Values estimated by a neural network for known or invented materials.

Sr2ZnSi2O7 [P21/c] by ML-r²SCAN+rVV10 → bulk elastic modulus 93 GPa
HfZrBiP [#164] by ML-DFT (r2SCAN) → shear modulus 68 GPa
non-crystalline Ni-Ir-P-Zr (33 at.% Ir, 15 at.% P and 8 at.% Zr, balance Ni) by ML-DFT (r2SCAN) (remark: a learned potential made the glass) → material density 12.89 g/cm3
lanthanum nitride [#216], nitrogen-on-lanthanum antisite (NLa), in the growth that favours it most by ML-r²SCAN with HSE06 band edges (remark: further charges may be stable) → formation energy (EF = Eg/2) 5.02 eV
HgSn2Cl6 [C2/m] by ML-r²SCAN+rVV10 → effective mass of electrons 0.76 m0
Sr3PaO6 (14-50) surface [#148] by ML-DFT (r2SCAN) → work function Φ 4.35 eV
Rb2SnSe2S [#2] by ML-hybrid DFT (HSE06) → estimated E_gap 2.91 eV
Mn9Te8 [Fd-3m] by ML-r²SCAN+rVV10 → shear modulus 17.2 GPa
β-(In0.25Ga0.75)2O3/β-(Al0.75Ga0.25)2O3 heterojunction, strained to β-Ga2O3 (001) by an ML model of a dielectric-dependent hybrid + spin-orbit coupling (remark: this method failed a lab check) → conduction-band offset (β-Al1.5Ga0.5O3 minus β-In0.5Ga1.5O3) 1.58 eV
RbErTe2 [#166], at 300 K by ML-r²SCAN+rVV10 → κL (isotopically pure) 2.69 W m⁻¹ K⁻¹
LaScPb [#186] by ML-hybrid DFT (HSE06) → estimated E_gap 0.00 eV
Cu6NbVTe8 [#111], substitutional iron on the tellurium site (Fe_Te) by ML-hybrid DFT (HSE06) (remark: further charges may be stable) → E(-/0) - E_VBM 0.53 eV
LiPtIn2 [#225] by ML-DFT (PBEsol) → estimated E_gap 0.00 eV
Cs2Rb2InH4Pt [#1] by ML-DFT (r2SCAN) → ion-clamped dielectric constant (r²SCAN) 4.13
NbSb2(20-1) grown on K2SO4(100) by ML-r²SCAN+rVV10 (remark: this method failed a lab check) → work of separation 0.26 J/m²
ZrCd9Te3PbSe9 [#62] by ML-DFT (r2SCAN) → static dielectric constant κ 15.0
RhPbF7 [Pnna] by ML-DFT (r2SCAN) → enthalpy of formation -1.97 eV atom⁻¹
a-SiO2/a-HfO2 heterostructure with a ternary oxide interlayer of 75 cation% W and 25 cation% Dy by ML-DFT (r2SCAN) (remark: a learned potential made the glass; this method failed a lab check; the HfO2 is largely crystalline) → threshold voltage shift ΔVth -0.201 V
Be3Rh on amorphous HfO2 by ML-DFT (r2SCAN) (remark: a learned potential made the glass) → work of adhesion Wad for rigid separation 3.48 J/m²
Pb(111)/BeTe(110) interface by ML-r²SCAN+rVV10 with HSE06 band edges (remark: this method failed a lab check) → n-type barrier height 1.35 eV
LiIn5S8 [#1], substitutional manganese on the indium site (MnIn) by ML-hybrid DFT (HSE06) (remark: further charges may be stable) → E(-/0) - E_VBM 0.77 eV
BaCu2Si2Te7 [Pnma], (001) surface, from the bulk band edges by ML-hybrid DFT (HSE06) → valence band maximum below the vacuum level 5.04 eV
YMg11Pd [#12] by ML-DFT (r2SCAN) → estimated E_gap 0.00 eV
NaW2SbO8 [#160] by ML-DFT (r2SCAN) → electronic dielectric constant 4.07